| compound | theory | Gibbs energy of GB segregation [eV] |
|---|---|---|
| copper containing dissolved selenium at 550 kelvin | ML-r2SCAN | -0.82 |
| palladium containing dissolved nitrogen at 400 kelvin | ML-r2SCAN | -0.44 |
| aluminum containing dissolved niobium at 750 kelvin | ML-r2SCAN | -0.37 |
| titanium containing dissolved lead at 900 kelvin | ML-r2SCAN | -0.34 |
| S in Pt at 450 K | ML-r2SCAN | -1.27 |
| copper containing dissolved bismuth at 450 kelvin | ML-r2SCAN | -1.05 |
| nickel containing dissolved molybdenum at 650 kelvin | ML-r2SCAN | -0.28 |
| tungsten containing dissolved vanadium at 550 kelvin | ML-r2SCAN | -0.19 |
| cobalt containing dissolved iron at 500 kelvin | ML-r2SCAN | -0.15 |
| aluminum containing dissolved sodium at 750 kelvin | ML-r2SCAN | -0.77 |
| palladium containing dissolved chlorine at 600 kelvin | ML-r2SCAN | -0.86 |
| titanium containing dissolved gallium at 800 kelvin | ML-r2SCAN | -0.25 |